an ML model of the study of a defect (r²SCAN, against HSE06's band edges) gives interstitial Sb (Sbᵢ) in In₄O₉Y₂ in P3̄c1 (remark: further charges may be stable) a ΔH_f of the defect at E_F = E_VBM + E_g/2 in its most favorable growth limit of 1.25 eV.
ML-HSE06 predicts that Ge-site Ga (Ga_Ge) in AsGePZn in Cc (remark: further charges may be stable) has a (0/-) defect level above the top of the valence band of 0.01 eV.
ML-r²SCAN+rVV10 predicts that Zr–Ta–O glass (28.8 at.% Zr, 3.9 at.% Ta and 67.3 at.% O) (remark: a learned potential made the glass) has a formation energy of -3.58 eV per atom.
ML-r²SCAN+rVV10 predicts that Hf–Zr–Ti–Si–O glass (22 at.% Hf, 4 at.% Zr, 3.7 at.% Ti, 3.7 at.% Si and 66.7 at.% O) (remark: a learned potential made the glass) has a Young's modulus of elasticity of 135 GPa.